# Neural-network predictions (not calculations)

carbon (No. 194), single vanadium impurity atom
functional: ML-r²SCAN+rVV10
E_sol relative to the pure solute element: 4.45 eV

junction between Ga₀.₅₆₂₅In₀.₄₃₇₅As and In₀.₆₂₅Al₀.₃₇₅As₀.₈₁₂₅Sb₀.₁₈₇₅, pseudomorphic on GaAs₀.₂₅Sb₀.₇₅(001)
functional: ML-HSE06 + SOC
remark: this method failed a lab check
valence band lineup (In₀.₄₃₇₅Ga₀.₅₆₂₅As measured from In₀.₆₂₅Al₀.₃₇₅As₀.₈₁₂₅Sb₀.₁₈₇₅): 0.07 eV

Pt1 Y8 Zn2 (No. 12)
functional: ML-r2SCAN
incompressibility: 54 GPa

Ca0.5Pb0.5SnO3/NaSbO3 on BiScO3(001)
functional: an ML model of a dielectric-dependent hybrid + SOC
remark: this method failed a lab check
valence band lineup (Ca₀.₅Pb₀.₅SnO₃ measured from NaSbO₃): 1.27 eV